Calculated results with some random noise added

Q: What does approximate r²SCAN give for Mo(i) migration in germanium oxide (P42/mnm) (rutile, net charge +5, unpaired electrons: 1) (remark: r2SCAN's barrier changed by +0.49 eV from the smaller supercell to the larger, so it may not be converged in the cell's size)?
A: The migration barrier height along [0 1 0] is 2.63 eV.

Task: estimate the approximate r²SCAN result for In migration by the interstitial mechanism in SiC (P63mc) (4H, charge +1).
Answer: E_m in the (0 0 1) plane 3.42 eV

Q: What does approximate r²SCAN give for H(i) migration in lanthanum(III) oxide (P-3m1) (hexagonal, singly positive)?
A: The E_m in the (0 0 1) plane is 0.2 eV.

Task: estimate the approximate r²SCAN result for Ni(i) migration in titania (P42/mnm) (rutile, doubly positive, unpaired electrons: 2) (remark: By the program's test, r2SCAN's top is a crossing of two electronic states, and not a smooth saddle).
Answer: migration barrier height along [0 0 1] 0.56 eV

Task: estimate the approximate r²SCAN result for S(i) migration in yttrium(III) oxide (Ia-3) (bixbyite, doubly positive).
Answer: migration barrier in all three dimensions 1.78 eV

Q: What does approximate r²SCAN give for N(i) migration in tungsten disulphide (P63/mmc) (bulk 2H, net charge 0, unpaired electrons: 1)?
A: The E_m in the (0 0 1) plane is 2.29 eV.

Q: What does approximate r²SCAN give for vacancy-assisted diffusion of substitutional indium on gallium sites in gallia (C2/m) (β-phase, triply negative) (remark: The r2SCAN search in the smaller supercell gave a path whose top lies 0.4 eV above this path's highest saddle in that same cell)?
A: The migration barrier height along [0 1 0] is 1.37 eV.

Task: estimate the approximate HSE06 result for Ge(i) migration in boron nitride (P63/mmc) (hexagonal, net charge 0, unpaired electrons: 2).
Answer: E_m in the (0 0 1) plane 0.12 eV

Q: What does approximate HSE06 give for interstitial vanadium diffusion in molybdenum(IV) sulfide (P63/mmc) (bulk 2H, doubly positive, unpaired electrons: 3) (remark: r2SCAN's barrier changed by -0.14 eV from the smaller supercell to the larger, so it may not be converged in the cell's size)?
A: The E_m in the (0 0 1) plane is 1.08 eV.

Task: estimate the approximate HSE06 result for Cu(i) migration in zirconium orthosilicate (I41/amd) (zircon-type, doubly positive, unpaired electrons: 1).
Answer: migration barrier height along [0 0 1] 0.02 eV

Task: estimate the approximate r²SCAN result for vacancy-assisted diffusion of substitutional calcium on scandium sites in scandium(III) oxide (Ia-3) (bixbyite, net charge -4) (remark: The guest and the vacancy have formal charges of one sign, so they may repel, and be kept together only by the definition).
Answer: migration barrier in all three dimensions 2.71 eV

Q: What does approximate HSE06 give for Fe(i) migration in silicon dioxide (P3221) (α-quartz, singly positive, unpaired electrons: 3)?
A: The migration barrier height along [0 0 1] is 0.18 eV.